Cd2Ga3P3Se2 (space group P63/mmc); ML-r2SCAN+rVV10; bulk modulus K: 70 GPa